Estimated by a model fitted to DFT

{"compound": "R-3 Mo3Te4(01-12) on Pnma LaYO3(100)", "method": "ML-r2SCAN+rVV10", "remark": "this method failed a lab check: work of separation", "ideal work of separation [J m-2]": 0.7}
{"compound": "R-3m KHoS2(10-14) on F-43m GaAs(110)", "method": "ML-r2SCAN+rVV10", "ideal work of separation [J m-2]": 0.5}
{"compound": "orthorhombic Ti9Se2(010) deposited on marcasite-type CuSe2(010)", "method": "ML-r2SCAN+rVV10", "ideal work of separation [J m-2]": 2.6}
{"compound": "tetragonal V3B2(110) deposited on tetragonal HgI2(001)", "method": "ML-r2SCAN+rVV10", "remark": "this method failed a lab check: work of separation", "ideal work of separation [J m-2]": 2.3}
{"compound": "fcc Cu(110) deposited on β′-TaRu(101)", "method": "ML-r2SCAN+rVV10", "ideal work of separation [J m-2]": 3.9}
{"compound": "fcc Cu(111) deposited on monoclinic TaTe2(20-1)", "method": "ML-r2SCAN+rVV10", "ideal work of separation [J m-2]": 1.2}
{"compound": "hexagonal WC(10-10) deposited on tetragonal InGaAs2(001) [zincblende (100)]", "method": "ML-r2SCAN+rVV10", "remark": "this method failed a lab check: work of separation", "ideal work of separation [J m-2]": 1.7}
{"compound": "P6/mmm ThIr5(10-10) on Pnma PdSi(011)", "method": "ML-r2SCAN+rVV10", "ideal work of separation [J m-2]": 3.5}